Rough figures, taken from calculations and perturbed at random

Task: estimate the approximate r2SCAN result for interstitial B atoms, q = +1 in bulk 2H-WSe2.
Answer: diffusion barrier (within the (0 0 1) plane) 1.06 eV

Task: estimate the approximate r2SCAN result for the C interstitial in charge state -2 in HfO2 (polar orthorhombic).
Answer: migration barrier (along [0 0 1]) 1.06 eV

Task: estimate the approximate HSE06 result for Zr on the Si sublattice and a single Sn atom replacing Si side by side in α-quartz SiO2.
Answer: binding energy of the complex formed via Sn_Si(0) + Zr_Si(0) + h⁺ → Sn_Si–Zr_Si(+1) 0.01 eV

Q: What does approximate HSE06 give for the interstitial Sn atom with charge +2 in BN (F-43m) (zinc-blende)?
A: The diffusion barrier (in all three dimensions) is 6.86 eV.

Q: What does approximate HSE06 give for the O_N-Si_Al pair in 2H-AlN?
A: The association energy for O_N(+1) + Si_Al(+1) → O_N–Si_Al(+2) is -0.89 eV.

Task: estimate the approximate HSE06 result for Fe on Ga's site next to a vacancy of Ga in wurtzite GaN.
Answer: transition level above valence band (-1/-2) 2.15 eV

Task: estimate the approximate HSE06 result for substitutional Al on the Si sublattice paired with Sb on the Si site in c-Si.
Answer: binding energy with the Fermi level at mid-gap 0.56 eV

Q: What does approximate HSE06 give for the O_N substitutional defect immediately neighbouring the C_Si substitutional defect in β-Si3N4 (remark: C_Si–O_N(-7) can rearrange into a lower defect; the host may rearrange around C_Si–O_N(-7); C_Si–O_N(-7) may not be converged; some electrons of C_Si–O_N(-7) may be the host's own; C_Si(-4) can rearrange into a lower defect; some electrons of C_Si(-4) may be the host's own; C_Si(-4) may not be converged; the host may rearrange around O_N(-3); some electrons of O_N(-3) may be the host's own)?
A: The equilibrium binding energy at the conduction band's bottom is 0.35 eV.

Q: What does approximate HSE06 give for Sc on the Zr sublattice and substitutional Ti on the Zr site side by side in monoclinic ZrO2 (P21/c) (remark: the host may rearrange around Sc_Zr–Ti_Zr(+2); the host may rearrange around Sc_Zr(+1))?
A: The binding energy (positive if they attract) (Sc_Zr(+1) + Ti_Zr(+1) → Sc_Zr–Ti_Zr(+2)) is 0.33 eV.

Task: estimate the approximate HSE06 result for the Si_Zn-H_i pair in wurtzite ZnO.
Answer: transition level above valence band (+3/+1) 2.58 eV

Q: What does approximate HSE06 give for the 1NN complex of substitutional Hf on the Ga site with an empty O lattice site in β-Ga2O3 (remark: at or just beyond a band edge in HSE06)?
A: The ε(+1/0) − E_V is 4.55 eV.

Q: What does approximate r2SCAN give for the Mg interstitial in the +2 charge state in MoS2 (bulk 2H)?
A: The hopping barrier for long-range diffusion (within the (0 0 1) plane) is 1.01 eV.